- non-crystalline germanium aluminum scandium oxide (Al/(Ge+Al+Sc) = 0.36, Sc/(Ge+Al+Sc) = 0.25): an ML model of a learned potential volumetric mass density 3.50 g/cm³
- non-crystalline SiLaAlON (26.8 at.% Si, 6.3 at.% La, 6.3 at.% Al, 36.3 at.% O and 24.2 at.% N): an ML model of a learned potential volumetric mass density 3.49 g/cm³
- amorphous Mg50Se50 oxynitride with 19% N: an ML model of a learned potential volumetric mass density 3.64 g/cm³
- non-crystalline S-As-Sb (28 at.% As and 10 at.% Sb, balance S): an ML model of a learned potential volumetric mass density 3.19 g/cm³
- non-crystalline SiLaMgON (25.6 at.% Si, 7.4 at.% La, 5.8 at.% Mg, 47.8 at.% O and 13.5 at.% N): an ML model of a learned potential volumetric mass density 3.50 g/cm³
- amorphous Sb29Se53Si18: an ML model of a learned potential volumetric mass density 4.31 g/cm³
- amorphous Si54Mg25Sc16Ti5 oxide: an ML model of a learned potential volumetric mass density 2.67 g/cm³
- non-crystalline SiMgON (26.2 at.% Si, 14.8 at.% Mg, 42.5 at.% O and 16.5 at.% N): an ML model of a learned potential volumetric mass density 2.70 g/cm³